These calculated values have been blurred a little, so none is exact.

Using approximate DFT (r2SCAN), we find that the lowest calculated energy vs. the NN pair (charge -1, separation 4.57 Å) for the Mg-N pair (MgZn–NO) in ZnO is about -0.09 eV.
If you need the lowest calculated energy vs. the NN pair (charge -1, separation 4.54 Å) for the Sc-Sn pair (ScHf–SnHf) in baddeleyite-type HfO2, approximate DFT (r2SCAN) gives -0.2 eV.
The approximate DFT (r2SCAN) functional places the lowest calculated energy vs. the NN pair (charge 0, separation 4.13 Å) for the C-vacancy pair (CO–VO) in bixbyite In2O3 (Ia-3) at 0.99 eV.
Here the lowest calculated energy vs. the NN pair (charge -2, separation 4.33 Å) for the Ca-N pair (CaAl–NO) in corundum (Al2O3) is given by approximate DFT (r2SCAN) as about -0.5 eV.
For the Hf-vacancy pair (HfAl–VO) in alpha-Al2O3 (R-3c), approximate DFT (r2SCAN) gives the lowest calculated energy vs. the NN pair (charge +3, separation 3.43 Å) as about -0.37 eV.
The table lists the approximate DFT (r2SCAN) lowest calculated energy vs. the NN pair (charge +2, separation 4.5 Å) for the O-S pair (ON–SN) in GaN as -0.2 eV.
This section concerns Zn on Si's site next to a vacancy of Si in diamond cubic Si (Fd-3m), whose lowest calculated energy vs. the NN pair (charge -2, separation 5.45 Å) in approximate DFT (r2SCAN) is 1.60 eV.
The approximate DFT (r2SCAN) result for the lowest calculated energy vs. the NN pair (charge +4, separation 3.93 Å) of an oxygen divacancy (VO–VO) in cubic Y2O3 (Ia-3) is about 0.23 eV.
The lowest calculated energy vs. the NN pair (charge -1, separation 3.64 Å) for B on Al's site next to C on N's site in wurtzite AlN (P63mc), according to approximate DFT (r2SCAN), is about 0.49 eV.
For the lowest calculated energy vs. the NN pair (charge -3, separation 4.37 Å) of Li on Al's site next to Mg on Al's site in wurtzite AlN (P63mc), approximate DFT (r2SCAN) yields about -0.51 eV.
We consider the Sb-vacancy pair (SbSn–VO) in rutile SnO2 (P4_2/mnm), for which the approximate DFT (r2SCAN) lowest calculated energy vs. the NN pair (charge +3, separation 3.81 Å) is -0.31 eV.
